Machine-learning estimates, not calculations

Crystal  Symmetry  System  Theory  Remark  Result
α-quartz SiO2  -  Se substituting for O next to an extra, interstitial Li atom  ML-estimated HSE06  shallow levels aren't counted  +3/+1 charge-state transition energy above the VBM 0.15 eV
anatase TiO2  -  nearest-neighbor pair of W substituting for Ti and In replacing a Ti atom  ML-HSE06  shallow levels aren't counted  energy of the +1/0 transition above the valence band top 3.3 eV
rutile GeO2  -  In on Ge's site next to a vacancy of Ge  ML-estimated HSE06  -  fixed-charge binding energy (q = -1) 0.52 eV
monoclinic HfO2  -  Ta_Hf substitution paired with an extra, interstitial Li atom  estimated HSE06  -  E_B (neutral) 0.82 eV
Ga2O3  C2/m  Al atom at an interstitial site in charge state +1, β-phase  ML-r2SCAN  -  hopping barrier for long-range diffusion 1.19 eV
ZnTe  F-43m  complex of a single Sn atom replacing Zn and Co at an interstitial site at nearest-neighbour separation  estimated HSE06  -  pair binding energy at total charge +3 -0.69 eV
wurtzite GaN  -  complex of an Y_Ga substitution and an extra, interstitial Mn atom  surrogate HSE06  -  pair binding energy for a Fermi level at the conduction band's bottom 0.25 eV
fluorite CaF2  -  complex of a single Al atom replacing Ca and a single Cl atom replacing F at nearest-neighbour separation  ML-HSE06  shallow levels aren't counted  ε(+1/-1) above the valence band maximum 8.56 eV
zircon-type HfSiO4  -  Cd_Hf substitution paired with W substituting for Hf  ML-estimated HSE06  shallow levels aren't counted  -5/-6 thermodynamic level (from VBM) 7.22 eV
alpha-Al2O3  -  V_Al defect immediately neighbouring B at a site normally held by Al  estimated HSE06  shallow levels aren't counted  ε(+1/0) above the valence band maximum 1.09 eV
wurtzite ZnO  -  substitutional Ag on the Zn site and Y occupying one Zn site on neighbouring sites  ML-estimated HSE06  shallow levels aren't counted  location of ε(+1/0) above the valence band edge 0.73 eV
wurtzite AlN  -  complex of a Co atom at an interstitial site and a Cr_i interstitial  surrogate HSE06  -  binding energy of the pair in charge state +3 -0.74 eV
β-Si3N4  -  nearest-neighbour configuration of one Ta atom in place of a host Si atom and one Zn atom in place of a host Si atom  surrogate HSE06  -  binding energy for Ta_Si(+1) + Zn_Si(-2) → Ta_Si–Zn_Si(-1) 1.49 eV
ZrSiO4  I41/amd  single Nb atom replacing Zr adjacent to K on the Zr sublattice  estimated HSE06  shallow levels aren't counted  0/-1 ionization level above the VBM 1.55 eV
tetragonal SnO  -  interstitial Be beside the Sn vacancy  ML-HSE06  -  complex binding energy with E_F at the conduction band's bottom 2.52 eV
c-Si  -  1NN complex of a single Sn atom replacing Si with Mg substituting for Si  estimated HSE06  -  binding energy (positive if they attract) (Mg_Si(-2) + Sn_Si(0) → Mg_Si–Sn_Si(-2)) -0.03 eV